Values estimated by a neural network for possibly hypothetical materials.

Calculations on B-type pentoxide-type Nb2O5 (111) with a Sr (111) overlayer with ML-r2SCAN+rVV10 (remark: this method failed a lab check) yield a contact angle of 0 degrees. With ML-r2SCAN+U, we obtain for Si3Fe(PO4)4 in P2_1/c a bulk over shear modulus of 1.23.